{"formula": "AlAgBa2S4(10-2)", "sg": "P21/c", "case": "from the bulk band edges", "xc": "ML-r2SCAN+rVV10", "ionization potential [eV]": 4.4}
{"formula": "SrTeSe3(100)", "sg": "Pnma", "case": "from the bulk band edges", "xc": "ML-HSE", "ionization potential [eV]": 5.2}
{"formula": "Ca2Hf4Si2B2Pb2O21", "sg": "Cc", "case": "(010) surface, from the bulk band edges", "xc": "ML-r²SCAN", "ionization potential [eV]": 7.5}
{"formula": "Mn2O4B(11-1)", "sg": "P21/c", "case": "from the bulk band edges", "xc": "ML-HSE", "ionization potential [eV]": 5.7}